Learned estimates of DFT results for real and hypothetical materials:

| compound | theory | remark | formation energy relative to the pure elements [eV/atom] |
|---|---|---|---|
| melt-quenched amorphous Ga0.54Zr0.46O1.73 | ML-r²SCAN+rVV10 | a learned potential made the glass | -2.83 |
| a-Zr0.88B0.06Si0.06 | ML-r2SCAN meta-GGA | a learned potential made the glass | -0.06 |
| melt-quenched amorphous Sn0.35Zn0.34Ga0.31O1.5 | ML-r²SCAN+rVV10 | a learned potential made the glass | -1.78 |
| amorphous Sr53Cu47 oxynitride with 47% N | ML-r²SCAN+rVV10 | a learned potential made the glass | -1.42 |
| melt-quenched amorphous C-Si (49 at.% Si, balance C, mass density 2.662 g cm⁻³) | ML-r²SCAN+rVV10 | a learned potential made the glass | 0.21 |
| melt-quenched amorphous Pb0.5Sc0.5O1.25 | ML-r²SCAN+rVV10 | a learned potential made the glass | -2.56 |
| melt-quenched amorphous silicon yttrium zinc oxynitride (Si0.65Y0.22Zn0.13O0.917N0.562) | ML-r²SCAN+rVV10 | a learned potential made the glass | -2.30 |
| amorphous Fe6Se82S12 | ML-r²SCAN+rVV10 | a learned potential made the glass | 0.03 |
| melt-quenched amorphous Ge0.46Se0.28Si0.13Te0.13 | ML-r²SCAN+rVV10 | a learned potential made the glass | -0.04 |
| melt-quenched amorphous Si0.44Ti0.32W0.14Hf0.1O2.14 | ML-r²SCAN+rVV10 | a learned potential made the glass | -2.98 |
| melt-quenched amorphous Zr0.53Ta0.26Hf0.21O2.13 | ML-r²SCAN+rVV10 | a learned potential made the glass | -3.50 |
| melt-quenched amorphous Hf0.8Ta0.12Ge0.08O2.06 | ML-r²SCAN+rVV10 | a learned potential made the glass | -3.48 |